# Surrogate-model predictions for materials that may not exist

crystal & space group & functional & B$_0$ [GPa] \\
\hline
Y3SiNi5B4Pt26 & R3m & ML-r2SCAN & 220 \\
CrCs$_3$O$_3$ & No. 2 & ML-r2SCAN+U & 24.6 \\